Estimates, from a fitted model

For each compound: ML-estimated CTE [10⁻⁶/K]; ML-estimated enthalpy of formation ΔH_f [eV/at.]; ML-estimated Young's modulus [GPa]; ML-estimated Debye characteristic temperature [kelvin]
Sr9Sn5O19: 9.4 -2.7 169 457
DyPdAl2: 12.8 -0.8 140 344
PdC6 (Pnma): 9.7 0.27 144 521
ZnRe3Pb2O14: 18.1 -1.6 47.8 214
Sr4SiN4: 12.5 -1.1 87 330
WSe (P63/mmc): 9.3 -0.33 86 199
Nb0.55Cr2.45: 7.0 0.02 240 497
Y0.01Mg2.99Ga0.5Sb1.5 (P-3m1): 18.8 -0.43 52 260
Cs2SnMo3O12: 17.4 -2.1 41.7 243
Sm2O2Mn2OSe2: 12.4 -2.5 108 276
Na24Pd136: 12.7 -0.07 142 298
RbYO2: 12.9 -3.0 135 400
Gd0.05Tm0.95: 12.3 -0.09 71 192